All results below come from a machine-learned surrogate that estimates what the named method would give; none is a calculation or measurement. Some random noise has been added.

Going by estimated r²SCAN, the interfacial segregation energy for an extra Ni atom between lattice sites at the interface between ZrSi and Si(110) (remark: an idealized interface) should be -2.02 eV.
With estimated r²SCAN+rVV10, the relaxed work of separation for Pd(111) on tetragonal zirconia-type ZrO<sub>2</sub>(001) with 7.7 atoms/nm² of B trapped beneath the film (remark: this method failed a lab check: a work of adhesion's change between two substrates) is 2.0 J m-2.
Modelling the Ir(111)/O-terminated PtCoO<sub>2</sub>(0001) junction incorporating 10.4 S atoms per square nanometre (remark: not checked against measurements) with estimated r²SCAN, one finds that the work of adhesion (energy per area to part the interface into relaxed surfaces, leaving the impurity where the energy is lower) is about 0.25 J m-2.
Estimated HSE06 | a single Ta interstitial attached to a vacancy whose nearest neighbours include four In in diamond-cubic Ge (Fd-3m, cubic) | neutral-interstitial binding energy | about 2.0 eV
For reference, the estimated HSE06 binding energy (neutral defects, > 0 is attractive) for an interstitial sodium atom complexed with silver substituting for germanium (Na_i–Ag_Ge) in zinc-blende Si0.5Ge0.5 (No. 216, an ordered alloy) is 1.8 eV.
Estimated dopant segregation energy (best interface site relative to the semiconductor interior, negative if the interface is preferred) for one Zn atom in an interstitial position at the BaGe<sub>6</sub>/Si(110) interface (remark: an idealized interface) (estimated r²SCAN): about -2.03 eV.
At the estimated HSE06 level, the binding energy E_b (positive = bound) for neutral defects for a Sc atom occupying a Sn lattice site next to a Zr atom occupying a Sn lattice site in α-stannous oxide (P4/nmm) is -0.2 eV.
The estimated HSE06 result for the binding energy (positive if they attract) (between neutral defects) of substitutional Zr on the Si site complexed with Ag at an interstitial site (Zr_Si–Agᵢ) in zinc-blende SiGe (F-43m, cubic, ordered alloy) is 2.4 eV.
For the segregation energy per atom (most stable interface position minus a position inside the semiconductor) for the C_i defect at the buried interface of Zn (hcp)-covered Si(001) (remark: an idealized interface), the estimated r²SCAN value is -1.53 eV.
The predicted interfacial work of separation for the Au(111)-on-Pd-terminated PdCoO<sub>2</sub>(0001) interface carrying a sheet density of 1.3e15 B atoms per cm² (remark: not checked against measurements), using estimated r²SCAN, is 1.7 J m-2.
